Compound	Theory	Remark	Elastic modulus (E) [GPa]
amorphous Ge55Zr45 oxide	ML-r2SCAN+rVV10	a learned potential made the glass	89
amorphous Si$_{79}$C$_{21}$ (2.224 g/cc)	ML-r2SCAN+rVV10	a learned potential made the glass	121
amorphous P56Si24Hf20 oxide	ML-r2SCAN+rVV10	a learned potential made the glass	63
amorphous Zr44Ga31Ni25 oxide	ML-r2SCAN+rVV10	a learned potential made the glass	124
amorphous Ta$_2$O$_5$–CaO–ZrO$_2$–GeO$_2$ (35.1 mol% Ta$_2$O$_5$, 27 mol% CaO, 24.3 mol% ZrO$_2$, 13.5 mol% GeO$_2$)	ML-r2SCAN+rVV10	a learned potential made the glass	92
amorphous Si42B29Al22Zn7 oxide	ML-r2SCAN+rVV10	a learned potential made the glass	59
amorphous Ta$_2$O$_5$–HfO$_2$–Bi$_2$O$_3$ (47.7 mol% Ta$_2$O$_5$, 43.8 mol% HfO$_2$, 8.6 mol% Bi$_2$O$_3$)	ML-r2SCAN+rVV10	a learned potential made the glass	99
amorphous SiO$_2$–SrO (96 mol% SiO$_2$, 4 mol% SrO)	ML-r2SCAN+rVV10	a learned potential made the glass	68
amorphous Si$_{0.5}$Al$_{0.5}$O$_{0.7}$N$_{0.7}$	ML-r2SCAN+rVV10	a learned potential made the glass	184
amorphous Ti$_{58}$Ta$_{28}$Al$_{14}$ (at.%)	ML-r2SCAN meta-GGA	a learned potential made the glass; the modulus is about 15% above a fully relaxed glass's	109
amorphous Ga$_2$O$_3$–SnO$_2$–SiO$_2$–In$_2$O$_3$ (31.2 mol% Ga$_2$O$_3$, 34 mol% SnO$_2$, 24.1 mol% SiO$_2$, 10.6 mol% In$_2$O$_3$)	ML-r2SCAN+rVV10	a learned potential made the glass	108
amorphous Fe41W20Sc26Ga13	ML-r2SCAN meta-GGA	a learned potential made the glass; the modulus is about 15% above a fully relaxed glass's	101
amorphous Al$_2$O$_3$–TiO$_2$–SiO$_2$ (30.7 mol% Al$_2$O$_3$, 52.3 mol% TiO$_2$, 17 mol% SiO$_2$)	ML-r2SCAN+rVV10	a learned potential made the glass	126
amorphous Fe$_{86}$Ta$_5$Si$_5$B$_4$ (at.%)	ML-r2SCAN meta-GGA	a learned potential made the glass; the modulus is about 15% above a fully relaxed glass's	150
amorphous Ti53Al27Zr15B5 oxynitride with 45% N	ML-r2SCAN+rVV10	a learned potential made the glass	158
amorphous Ga$_{39}$Ge$_{19}$As$_{21}$Se$_{21}$ (at.%)	ML-r2SCAN+rVV10	a learned potential made the glass	62
amorphous HfO$_{1.24}$N$_{0.51}$	ML-r2SCAN+rVV10	a learned potential made the glass	163
amorphous Sb$_{32}$Te$_{33}$Se$_{35}$ (at.%)	ML-r2SCAN+rVV10	a learned potential made the glass	20.2
amorphous Te47Co45Nb8 oxide	ML-r2SCAN+rVV10	a learned potential made the glass	58
amorphous TiO$_2$–SrO (72 mol% TiO$_2$, 28 mol% SrO)	ML-r2SCAN+rVV10	a learned potential made the glass	92
amorphous Ga$_{54}$Se$_{46}$ (at.%)	ML-r2SCAN+rVV10	a learned potential made the glass	52.8
amorphous SiO$_2$–WO$_3$ (60 mol% SiO$_2$, 40 mol% WO$_3$)	ML-r2SCAN+rVV10	a learned potential made the glass	45.6
amorphous SiO$_2$–TiO$_2$–Al$_2$O$_3$ (68.7 mol% SiO$_2$, 28.7 mol% TiO$_2$, 2.6 mol% Al$_2$O$_3$)	ML-r2SCAN+rVV10	a learned potential made the glass	66
amorphous Fe$_{56}$Nb$_{14}$Si$_{21}$B$_9$ (at.%)	ML-r2SCAN meta-GGA	a learned potential made the glass; the modulus is about 15% above a fully relaxed glass's	164
amorphous Sn$_{18}$Pb$_5$As$_{24}$S$_{53}$ (at.%)	ML-r2SCAN+rVV10	a learned potential made the glass	22.5
amorphous Co$_{45}$Al$_{35}$Sc$_{10}$Zr$_{10}$ (at.%)	ML-r2SCAN meta-GGA	a learned potential made the glass; the modulus is about 15% above a fully relaxed glass's	126
amorphous Zr94Pb6 oxide	ML-r2SCAN+rVV10	a learned potential made the glass	132
amorphous Ge7S12Te81	ML-r2SCAN+rVV10	a learned potential made the glass	18.8
amorphous La$_8$Ge$_{27}$Te$_{65}$ (at.%)	ML-r2SCAN+rVV10	a learned potential made the glass	23.8
amorphous Hf$_{0.61}$Al$_{0.39}$O$_{0.72}$N$_{0.72}$	ML-r2SCAN+rVV10	a learned potential made the glass	169
amorphous In$_2$O$_3$–GeO$_2$–TiO$_2$ (28.2 mol% In$_2$O$_3$, 37.2 mol% GeO$_2$, 34.6 mol% TiO$_2$)	ML-r2SCAN+rVV10	a learned potential made the glass	99
amorphous Co$_{61}$Ni$_{10}$H$_{29}$ (at.%)	ML-r2SCAN meta-GGA	a learned potential made the glass; the modulus is about 15% above a fully relaxed glass's	139